Task: estimate the ML-DFT-r2SCAN result for BaMg₆Bi₄ intermetallic [I4/mmm, no. 139].
Answer: estimated electronic band gap 0.00 eV

Task: estimate the ML-DFT-r2SCAN result for the (221) facet of BaSr₅Zn₆ intermetallic [Cmmm, no. 65].
Answer: work function φ 2.69 eV

Task: estimate the ML-r2SCAN+rVV10 result for amorphous PC (atomic ratio P:C = 42:58, 2.484 g/cm3) (remark: a learned potential made the glass).
Answer: ΔE_form 0.37 eV per atom

Task: estimate the ML-DD-RSH-CAM result for Pt on Zn's site in Zn2TeSe [R3m] (remark: further charges may be stable).
Answer: trap level Et − Ev (1−/0) 1.23 eV

Q: What does ML-r2SCAN+rVV10 give for single-layer MoSSe (S side down)/NbS₂?
A: The energy per unit area to separate the interface into unrelaxed slabs is 0.34 J/m2.

Q: What does ML-DFT-HSE06 give for La₂Ta₂Ge₂Bi₁₂Te [Pnnm, no. 58]?
A: The estimated electronic band gap is 0.00 eV.

Task: estimate the ML-r2SCAN+rVV10 result for Al₃Cu₃Te₂As₃Se₇ [Cmcm, no. 63].
Answer: formation energy per atom -0.44 eV per atom

Q: What does ML-HSE06+SOC give for the interface of In₀.₂₅Al₀.₇₅As₀.₈₇₅Sb₀.₁₂₅ with MgTe₀.₂₅Se₀.₇₅ on a (110) InAs substrate (remark: this method failed a lab check)?
A: The valence band offset Ev(first layer) − Ev(second layer) is 1.31 eV.

Task: estimate the ML-r2SCAN+rVV10 with HSE06 band edges result for the Seᵢ defect in sodium copper selenide (NaCuSe₂) [Pnnm, no. 58] (remark: further charges may be stable).
Answer: trap level Et − Ev (0/1+) 0.45 eV

Task: estimate the ML-DFT-r2SCAN result for a dilute Y impurity in Au (gold).
Answer: enthalpy of solution from the pure element -2.72 eV

Task: estimate the ML-HSE06+SOC result for the interface of In₀.₃₁₂₅Ga₀.₆₈₇₅As₀.₇₅P₀.₂₅ with Ga₀.₁₈₇₅In₀.₈₁₂₅P on a (001) InP₀.₆₂₅Sb₀.₃₇₅ substrate (remark: this method failed a lab check).
Answer: valence band offset Ev(first layer) − Ev(second layer) 0.36 eV

Q: What does ML-r2SCAN+rVV10 give for amorphous BaGeSe (atomic ratio Ba:Ge:Se = 36:39:25) (remark: a learned potential made the glass)?
A: The mass density is 5.10 g/cc.

Task: estimate the ML-r2SCAN+rVV10 result for cobalt molybdenum selenide (Co₄MoSe₁₀) [R3m, no. 160].
Answer: estimated electronic band gap 0.00 eV

Task: estimate the ML-r2SCAN+rVV10 result for hexagonal Hf (10-11)/orthorhombic BaZnOS (010), lattice match 2 (remark: this method failed a lab check).
Answer: W_sep 1.57 J/m2

Q: What does ML-DFT-r2SCAN give for strontium indium gallium telluride (Sr₄InGa₃Te₁₀) [R-3m, no. 166]?
A: The formation energy per atom is -1.08 eV per atom.

Q: What does ML-DFT-r2SCAN give for a largely disordered Hf₃La electrode on a-Al₂O₃, with 2 O/nm² at the interface (remark: a learned potential made the glass)?
A: The work per unit area to separate the interface without relaxation is 3.79 J/m2.